Estimated by a model fitted to DFT

Q: What does estimated HSE06 give for Ge at a site normally held by Zr adjacent to the Ni_Zr substitutional defect in monoclinic ZrO2?
A: The binding energy (positive if they attract) (Ge_Zr(0) + Ni_Zr(-1) → Ge_Zr–Ni_Zr(-1)) is 0.36 eV.

Q: What does ML-estimated HSE06 give for a nearest-neighbor pair of a nitrogen interstitial and magnesium on the indium site in bixbyite In2O3?
A: The binding energy (positive if they attract) (between neutral defects) is 2.3 eV.

Task: estimate the ML-predicted HSE06 result for the Nb_Y-Co_i pair in cubic Y2O3 in Ia-3.
Answer: charge-conserving binding energy for Nb_Y(+2) + Co_i(+1) → Nb_Y–Co_i(+3) -0.18 eV

Task: estimate the estimated HSE06 result for the N_O-V_Hf complex in ferroelectric orthorhombic HfO2.
Answer: defect-pair binding energy for N_O(+1) + v_Hf(-1) → N_O–v_Hf(0) 4.27 eV